Learned estimates of DFT results (not simulated directly).

ML-r²SCAN+rVV10 run on Ac3TaO7 (Cmcm), (010) surface, from the bulk band edges finished: ionisation energy = 4.79 eV
ML-DFT (r2SCAN) run on Mo₂CaRaO₈(100) surface (I-4m2), from the bulk band edges finished: ionisation energy = 7.74 eV
ML-hybrid DFT (HSE06) run on Cs3Cr3Pb2S3F7 (P-1), (001) surface, from the bulk band edges finished: ionisation energy = 3.55 eV
ML-hybrid DFT (HSE06) run on C17H9Cl2PO3Sr (P-1), (100) surface, from the bulk band edges finished: ionisation energy = 6.34 eV